ML-r2SCAN, from the Fermi surface predicts that W3Ta3B4 [Amm2, no. 38] has an average plasma frequency ωp of 4.68 eV.
ML-PBEsol gives Hf3Zn2In3Si2Ir5Pd5 [I4/m] a room-temperature resistivity of 31.0 μΩ·cm.
ML-r2SCAN+rVV10 predicts that amorphous As45Te33S22 (remark: a learned potential made the glass) has an elastic modulus of 18.6 GPa.
ML-r2SCAN+rVV10 gives a dilute La impurity in elemental bismuth (Bi) [R-3m, no. 166] a solution energy relative to the elemental solute of -1.31 eV.
ML-r2SCAN gives a pair of Hf_Lu and Lu_Hf antisite defects in HfScMgLuO6 [P21, no. 4] (charge: 0) an antisite pair formation energy (nearby sites) of 0.25 eV.
ML-r2SCAN+rVV10 with HSE06 band edges predicts that Zn(0001) on KBr(110) (rock salt structure) has an n-SBH of 2.50 eV.
ML-PBEsol predicts that the (111) surface of Ca2NiMnN2 [P42/mnm] has a surface energy of 1.34 J/m^2.
ML-r2SCAN with HSE06 band edges predicts that the ZnO(10-10)/Ta5As4 interface (remark: this method failed a lab check) has an n-SBH of -0.10 eV.